According to ML-r²SCAN, amorphous Al51Si49 oxynitride with 35% N (remark: a learned potential made the glass) has a static dielectric constant of 8.

According to ML-r²SCAN, amorphous silicon germanium boron aluminum oxide (Ge/(Si+Ge+B+Al) = 0.13, B/(Si+Ge+B+Al) = 0.1, Al/(Si+Ge+B+Al) = 0.1) (remark: a learned potential made the glass) has a static dielectric constant of 4.2.

According to ML-r²SCAN, amorphous Ni42Al36Mg22 oxide (remark: a learned potential made the glass) has a static dielectric constant of 10.

At the ML-r²SCAN level, amorphous P74Mg26 oxide (remark: a learned potential made the glass) shows a static dielectric constant of 5.1.

At the ML-r²SCAN level, amorphous zinc zirconium indium oxide (Zr/(Zn+Zr+In) = 0.28, In/(Zn+Zr+In) = 0.04) (remark: a learned potential made the glass) shows a static dielectric constant of 17.

According to ML-r²SCAN, a-ZrLaPON (16.2 at.% Zr, 13.8 at.% La, 5.3 at.% P, 61.5 at.% O and 3.2 at.% N) (remark: a learned potential made the glass) has a static dielectric constant of 21.

At the ML-r²SCAN level, amorphous scandium zirconium tantalum magnesium oxide (Zr/(Sc+Zr+Ta+Mg) = 0.37, Ta/(Sc+Zr+Ta+Mg) = 0.15, Mg/(Sc+Zr+Ta+Mg) = 0.06) (remark: a learned potential made the glass) shows a static dielectric constant of 22.

According to ML-r²SCAN, amorphous Ge33Si22Te45 (remark: a learned potential made the glass) has a static dielectric constant of 19.

At the ML-r²SCAN level, amorphous Ti53W47 oxynitride with 5% N (remark: a learned potential made the glass) shows a static dielectric constant of 18.

According to ML-r²SCAN, amorphous Al63As24Y7Ge6 oxide (remark: a learned potential made the glass) has a static dielectric constant of 9.

According to ML-r²SCAN, a-Hf-Si-Zr-O (cation ratio Hf:Si:Zr = 72:15:13) (remark: a learned potential made the glass) has a static dielectric constant of 17.

At the ML-r²SCAN level, amorphous hafnium niobium oxide (Nb/(Hf+Nb) = 0.27) (remark: a learned potential made the glass) shows a static dielectric constant of 20.